Learned estimates of DFT results for known or invented materials (not calculations).

SiSnGe7C7 (Pc) by ML-DFT (r2SCAN) => conduction-band effective mass 0.39 mₑ
film of Mo3Si(110) on Ba2ZrS4(001) by ML-r2SCAN+rVV10 (remark: this method failed a lab check) => ideal work of separation (W_sep) 1.78 J m⁻²
ZrCu2O5 (Cc) by ML-DFT (r2SCAN) (remark: without LO-TO splitting) => top zone-centre optical mode 746 cm-1
NbInSr2O6 (P2_1/c), W_Nb center, at the allowed chemical potentials that minimize its formation energy by ML-r2SCAN with HSE06 band edges (remark: further charges may be stable) => formation energy with the Fermi level at midgap -1.08 eV
interface between InBi and 6H-SiC(000-1) by ML-DFT (r2SCAN) => energy per unit interface area 1.85 J m⁻²
film of TiRu(111) on LaRu2(111) by ML-r2SCAN+rVV10 (remark: this method failed a lab check) => ideal work of separation (W_sep) 4.24 J m⁻²
Mn5SrP3 (Cmcm) by ML-DFT (r2SCAN) => room-temperature resistivity 126 uOhm cm
Ba4NaB3N6 (Im-3m), V_Na^{0} center, Na-rich limit by ML-DFT (r2SCAN) => defect formation energy 2.46 eV